Estimated by a model fitted to DFT

At the estimated r2SCAN+rVV10 level, I4/mcm Ta2Si(101) on P63mc CdS(11-20) (remark: this method failed a lab check: work of separation) shows a work of separation W_sep of 1.94 J m⁻².

At the estimated r2SCAN+rVV10 level, ZrN(100) grown on Gd₂BiO₂(101) shows a work of separation W_sep of 1.36 J m⁻².